Q: What does ML-r2SCAN give for tetragonal BaY4Si5O17 (No. 87)?
A: The refr. index is 1.8.